Formula & Space group & Method & Predicted least direct gap [eV] \\
\hline
Ca4BiSbO & P-1 & ML-r2SCAN+rVV10 & 1.24 \\
FrNa$_{7}$MgTeF$_{14}$ & P312 & ML-DFT (r2SCAN) & 4.34 \\
MgCr$_{2}$MoO$_{7}$ & P1 & ML-DFT (r2SCAN) & 1.03 \\
Na$_{2}$NbF$_{7}$ & Pnn2 & ML-DFT (r2SCAN) & 5.48 \\
Mn$_{7}$MoF$_{25}$ & P1 & ML-r2SCAN+U & 0.79 \\
NiZrAsO$_{6}$ & P4$_{2}$nm & ML-r2SCAN+U & 0.39 \\
IrSbS$_{3}$ & R3m & ML-r2SCAN+rVV10 & 1.01 \\
Be$_{3}$(BO$_{3}$)$_{2}$ & P$\bar{1}$ & ML-hybrid DFT (HSE06) & 8.37 \\